Calculated results with some random noise added

{"formula": "cubic diindium trioxide", "case": "Ga–vacancy defect pair (GaIn–VO)", "xc": "approximate HSE06", "binding energy of the complex for neutral defects (positive means attraction) [eV]": 0.27}
{"formula": "germanium", "case": "migration of the C_Ge–V_Ge pair, charge state -2", "xc": "approximate HSE06", "E_mig for 3D diffusion [eV]": 2.29}